# Output of a DFT surrogate (not simulated directly)

[ML-HSE06+SOC] Hg0.4375Cd0.5625S/In0.25Al0.75As on In0.4375Ga0.5625As(001) (remark: this method failed a lab check): valence band lineup (Hg0.4375Cd0.5625S measured from In0.25Al0.75As) = -0.7 eV
[ML-r2SCAN with HSE06 band edges] Zn4Se3Te (R3m), Te on Zn's site (remark: further charges may be stable): donor level (0/+) above Ev = 0.2 eV
[ML-r2SCAN] Nb2GaHf3N3 (C2/m), (131) surface: surface energy = 1.8 J/m^2
[ML-r2SCAN+rVV10 with HSE06 band edges] Pt3Sn(111) on Sr2TiO4(001) (K2NiF4 structure): n-type barrier height = 1.1 eV
[ML-r2SCAN+rVV10] monoclinic C8H16O6S4Sn (C2/c): formation enthalpy = -0.4 eV/atom
[ML-r2SCAN] monoclinic In2TlRb3O6 (C2/m): average electron effective mass = 0.3 m_0
[ML-HSE06] tetragonal Cr3V5MnO11 (P-4b2): estimated Eg = 2.1 eV
[ML-HSE06] Al4Zr3N8 (R3m): formation enthalpy = -1.4 eV/atom
[ML-r2SCAN] monoclinic Ga7Hf3 (C2/m): formation enthalpy = -0.4 eV/atom
[ML-r2SCAN and HSE06] RaTeO3 (Pnma): ε(0) = 12
[ML-r2SCAN+rVV10 on a learned potential's paths] orthorhombic Bi2O3 (bismuth sesquioxide) (Pnma), oxygen vacancy hopping, ion charge: -2, path: the easiest: activation energy for migration = 0.4 eV
[ML-r2SCAN+rVV10] amorphous Pt68Ga32 oxynitride with 38% N (remark: a learned potential made the glass): modulus of elasticity in tension = 96 GPa
[ML-r2SCAN+rVV10 with HSE06 band edges] Y5Si3 (0001) [P63/mcm]/CdBr2 (0001) [P63mc] [4H polytype] (remark: this method failed a lab check): n-type barrier height = 0.4 eV
[ML-r2SCAN+rVV10] melt-quenched amorphous AlMgON (24.9 at.% Al, 21.2 at.% Mg, 44.1 at.% O and 9.7 at.% N) (remark: a learned potential made the glass): ΔE_form = -2.7 eV/atom
[ML-r2SCAN+rVV10] tetragonal Sn4In7Hg4CoAs16(114) (I-4): surface energy = 0.7 J/m^2
[ML-r2SCAN] Mg4CuGe4Au (Pmm2), Ge and Mg on each other's sites, charge: 0: formation energy of a close antisite pair = 1.1 eV